Output of a DFT surrogate for possibly hypothetical materials (not first-principles results):

C14H12N6S2 [C2/m]
functional: ML-r2SCAN+rVV10
hole mass: 6 m₀

Rb6HfIn2Te5PbS4 [C2/c]
functional: ML-r2SCAN+rVV10
hole mass: 2.4 m₀

LiSO3Cl [C2/m]
functional: ML-r2SCAN+rVV10
hole mass: 7 m₀

Bi2(TeO3)3 [P21/c]
functional: ML-DFT (r2SCAN)
hole mass: 5 m₀

C26H18N4 [P-1]
functional: ML-r2SCAN+rVV10
hole mass: 5 m₀

Fr4CrS5 [Aea2]
functional: ML-r2SCAN+rVV10
hole mass: 3 m₀

LiAcSeS [R3m]
functional: ML-r2SCAN+rVV10
hole mass: 1.3 m₀

GeMoO5 [P21/c]
functional: ML-r2SCAN+rVV10
hole mass: 3.2 m₀

Ca3Fe2W2S12 [Cc]
functional: ML-r2SCAN+U
hole mass: 6 m₀

MgAs2O6 [P-31m]
functional: ML-r2SCAN+U
hole mass: 4 m₀

Ga2NiHfO6 [R3]
functional: ML-DFT (r2SCAN)
hole mass: 8 m₀

SrSn(PO4)2 [P-3]
functional: ML-DFT (r2SCAN)
hole mass: 2.9 m₀